Estimates, from a fitted model

ML-estimated formation enthalpy [eV/at.]:
KIBr2: -1.09
Cd0.8Mg0.2O: -1.67
Hg2AlTi: -0.21
GaF2: -2.61
Zn2OF2: -2.30
Ti4Si: -0.43
Co0.95Pt0.05Se1.33 (C2/m): -0.35
arsenic pentachloride: -0.59
Eu3Nb5: 0.04
Pd2Sc: -0.84
C2.931La1.7Y0.3: -0.37
PBr4: -0.44
beryllium tungstate: -2.51
YLi2: 0.01
Ba2NbP3: -1.08
CsRbLiGdF6: -3.59
tantalum pentaiodide: -0.47
Sb0.81Tm0.6Er1.4: -0.88
Rb5ZrCd3Br15: -1.64
LaAg5: -0.17
Mg3Pt2: -0.71
Hf7P4 (C2/m): -1.19
PrSn2GaO7 (P21/c): -2.46
SrMn3 (P63/mmc): 0.04
Li12Ca3Si3W2N14: -1.01
NdCo0.94Mg0.06O2.992: -2.62
Rh3Te4 (C2/m): -0.42
PbCoF4: -2.36
ScNbSe4: -1.25
AuF2 (Pnna): -1.01
CuCS2: 0.01
Hg2PbO2: -0.68